Estimated by a model fitted to DFT

ML-estimated DFT-HSE06 run on monoclinic HfO2, (Co_i–As_O) defect complex (remark: shallow levels aren't counted) finished: charge-state transition level (0/1-) referenced to the VBM = 4.34 eV
ML-predicted DFT-HSE06 run on 3C-SiC (F-43m), B on Si's site next to interstitial Ni finished: binding energy for (B_Si-Ni_i)¹⁻ formed from B_Si¹⁻ + Ni_i⁰ (> 0 is attractive) = 0.69 eV